Within ML-r²SCAN+rVV10 with HSE06 band edges, an In(101)/rock salt-type BaO(110) stack is found to have an electron barrier of 0.39 eV.

the interface between Nb3Ta and a-HfSiO4 was studied in ML-r2SCAN (remark: a learned potential made the glass), where its unrelaxed work of separation equals 2.17 J/m².

Ca4La4Al15Cu2 [P4mm] was studied in ML-r2SCAN, where its plasma frequency equals 2.61 eV.

Within ML-HSE06, Ba5Hg2Ge3S7 [R-3m] is found to have a predicted band gap of 1.13 eV.

Within ML-r²SCAN+rVV10, R-3 La4Ti3O12(01-12) on Fm-3m LuN(100) (remark: this method failed a lab check) is found to have a work of separation of 1.29 J/m².

Hf6Al3Ge4Sn3Te2 [I-4m2] was studied in ML-r²SCAN+rVV10, where its bulk modulus equals 105 GPa.

the Au(100)/Ag2BaSnSe4(010) interface was studied in ML-r²SCAN+rVV10 with HSE06 band edges (remark: this method failed a lab check), where its electron barrier equals 0.78 eV.

K3NdSb2O6 [P-3m1] was studied in ML-r2SCAN, where its mean lattice thermal conductivity with one isotope of each element at 300 K by the Boltzmann equation in r2SCAN equals 1.78 W/(m K).

A dilute Mg solute in Pd [Fm-3m] was studied in ML-r2SCAN, where its heat of solution from its element equals -2.21 eV.

Within ML-r2SCAN, a CoMn2S4(110) slab [C2/m] is found to have a work function of 5.54 eV.

GaAs0.625P0.375/In0.75Al0.25P on InAs0.8125P0.1875(110) was studied in ML-HSE06 + SOC (remark: this method failed a lab check), where its electron barrier from the first layer into the second equals 0.43 eV.

The (110) surface of Nb2Mo2O11 [Pmn21] was studied in ML-r2SCAN, where its ionization energy equals 7.77 eV.

Within ML-r2SCAN, AlGaN2(10-10) covered by VNi2Ga is found to have an interface energy of 1.66 J/m².

sodium in silver at 400 K was studied in ML-r2SCAN, where its free energy of segregation to grain boundaries equals -0.30 eV.

Sc2SiSe5 [Pnma] was studied in ML-r2SCAN (remark: without LO-TO splitting), where its highest zone-center phonon equals 448 cm⁻¹.

Within ML-r2SCAN, amorphous Ge0.38Te0.35Sb0.27 (remark: a learned potential made the glass) is found to have a static dielectric constant of 37.2.

Ge(100) covered by LaGe was studied in ML-r2SCAN, where its interface energy equals 0.40 J/m².

Within ML-r²SCAN, quasi-harmonic to first order, B3N3H2 [Pmmn] is found to have a mean linear thermal expansion at 300 K by r2SCAN of 8.5 10⁻⁶/K.

amorphous SiO2/HfO2 with an oxide layer of 75% Mo and 25% Lu was studied in ML-r2SCAN (remark: a learned potential made the glass; this method failed a lab check; the HfO2 is largely crystalline), where its threshold shift equals -0.166 V.

F on S's site in K2ZnSb(SH)S3 [P-1] was studied in ML-HSE06 (remark: further charges may be stable), where its transition level above valence band (+1/0) equals 1.99 eV.

Ni at infinite dilution in fcc Zn was studied in ML-r2SCAN, where its heat of solution from its element equals -0.30 eV.

Within ML-r2SCAN, a Mg13Si7Ag7(103) slab [Immm] is found to have a surface energy of 0.84 J/m².

Within ML-HSE06 + SOC, the GaSb0.5As0.5/Al0.6875Ga0.3125As0.125Sb0.875 heterojunction, pseudomorphic on InP(001) (remark: this method failed a lab check) is found to have a hole barrier from the first layer into the second of -0.07 eV.

Within ML-r2SCAN, the neutral oxygen vacancy in Ba2P2O7 [Cmcm] (O-rich conditions) is found to have a formation energy of 4.42 eV.